Estimates from a network trained on simulations for possibly hypothetical materials.

[ML-DFT (r2SCAN)] cubic Ti₂RuIn in Fm-3m, #225: G = 33 GPa
[ML-DFT (r2SCAN)] orthorhombic Sc₆CoIr₅ in Cmmm, #65: G = 80 GPa